Machine-learning estimates, not calculations

β-Ga2O3, K-on-Ga substitution and an extra Na atom between lattice sites side by side
functional: ML-predicted HSE06
neutral-state association energy: 3.62 eV